Surrogate-model predictions

* tetragonal FePt(001) on a monoclinic CoGe(100) substrate: ML-predicted r2SCAN+rVV10 work of separation W_sep 3.56 J/m²
* hexagonal Ti₅Si₃(0001) on a cubic ZnS(111)B substrate: ML-predicted r2SCAN+rVV10 (remark: this method failed a lab check: work of separation) work of separation W_sep 2.17 J/m²